Estimates, from a fitted model

Each compound, then its ML-estimated melting point [kelvin]
CuI2 (copper diiodide), 649
Al11Eu, 1112
K6PbO5, 1084
Eu2B2S5, 1278
Cs3K2ReF9, 938
LuCo, 1609
B4Ru, 1997
ErFe10Mo2, 1589
Sc3CuGeS7, 1461
ErCdPt, 1646
Bi2Cr3SSe (C2/m), 1138
BaGa2GeO6, 1717
ZrBr4, 593
Be3GeTe2, 1416
Ca5Cu3, 806
CeIn, 1500